Estimates, from a fitted model

By comparison, the ML-estimated zero-frequency dielectric constant of YCS3 is 9.2.
By comparison, the ML-estimated atomic volume Ω of Nb0.9Yb2.1Sn is 25 Å³ per atom.
By comparison, the ML-estimated band gap of Co3FeO10 is 1.3 eV.
By comparison, the ML-estimated band gap of Al0.77Ga0.23N is 5.2 eV.
By comparison, the ML-estimated band gap of Eu3In0.96Ga0.04P3 is 0.64 eV.
By comparison, the ML-estimated band gap of Rb0.97K0.03H is 4.7 eV.
By comparison, the ML-estimated atomic volume Ω of Eu3Tl10Cl16 is 30 Å³ per atom.
By comparison, the ML-estimated electrical resistivity of BaV0.8Nb0.2Se3 is 722 μΩ cm.